A fitted model's guesses for known or invented materials

compound	symmetry	method	result
Ca₄Sn₄AsRhPb₂	No. 12	ML-r2SCAN+rVV10	density of states at the Fermi level 0.36 per eV per atom
CsCuScTe₃	No. 63	ML-r2SCAN+rVV10	estimated logarithmic volume derivative of the minimum direct bandgap 0.7 eV